ML-r²SCAN+rVV10 with HSE06 band edges gives an Ag(100) [Fm-3m]/CaIr2P2(0001) [P3221] Schottky contact (remark: this method failed a lab check) a p-type Schottky barrier of 0.18 eV.
ML-r²SCAN with HSE06 band edges predicts that HfGe on GaN(0001) (remark: this method failed a lab check) has a p-type Schottky barrier of 2.57 eV.